Machine-learning estimates, not calculations

## HfO2 [Pca21], Lu occupying one Hf site and Sn substituting for Hf on neighbouring sites
surrogate HSE06 results
pair binding energy at total charge -1: 0.06 eV

## θ-Al2O3, first-neighbour pair formed by an extra N atom between lattice sites and a single Si atom replacing Al
ML-predicted HSE06 results
remark: shallow levels aren't counted
thermodynamic charge transition level (+2/+1) from the valence band: 1.56 eV

## monoclinic ZrO2, In_Zr substitution paired with Zn on the Zr site
ML-estimated HSE06 results
binding energy for E_F pinned at mid-gap: -0.22 eV

## 4H-SiC [P63mc], Pt on Si's site next to Sr on Si's site
surrogate HSE06 results
remark: shallow levels aren't counted
thermodynamic -2/-3 level above the valence band: 2.42 eV

## silicon, interstitial Li next to interstitial Ni
ML-HSE06 results
reaction energy gain for Li_i(+1) + Ni_i(0) → Li_i–Ni_i(+1): 0.08 eV

## wurtzite AlN, Ge on Al's site next to Se on N's site
surrogate HSE06 results
binding energy (positive if they attract) (between neutral defects): 2.4 eV

## wurtzite GaN [P6_3mc], Mg at the Ga position complexed with vanadium in an interstitial position
estimated HSE06 results
complex binding energy (Fermi level at the conduction band minimum, positive = bound): 0.62 eV

## α-quartz SiO2, substitutional carbon on the oxygen sublattice paired with a carbon interstitial
surrogate HSE06 results
remark: shallow levels aren't counted
ε(0/-1) above the valence band maximum: 5.88 eV

## zinc-blende GaAs [F-43m], Sr at a site normally held by Ga paired with a vacancy left by a missing As atom at nearest-neighbour distance
ML-estimated HSE06 results
remark: shallow levels aren't counted
+2/0 level, VBM-referenced: 0.29 eV